Surrogate-model predictions for materials that may not exist (not first-principles results)

When Ba3Hf2Ti4Mo2O21 (C2/c) is calculated with ML-HSE06, the ε(0) is 31.
We ran ML-r2SCAN and r2SCAN+rVV10 on Zn2In2MoSe5S2 (P63mc) and found that its ε(0) is 12.
When orthorhombic indium molybdate is calculated with ML-r2SCAN+U+rVV10, the ε(0) is 6.4.
When yttrium oxytelluride (Y2O2Te) (I4/mmm) is calculated with ML-r2SCAN, the ε(0) is 24.
We ran ML-r2SCAN+U, with HSE06's ε∞ on BiVMoO7 (P-1) and found that its ε(0) is 24.
We ran ML-r2SCAN on Sr3B2N4 (Cmmm) and found that its ε(0) is 13.
When Li2ThS3 (C2/m) is calculated with ML-r2SCAN and r2SCAN+rVV10, the ε(0) is 20.
We ran ML-r2SCAN on MgZnSi2P4 (I-4) and found that its ε(0) is 11.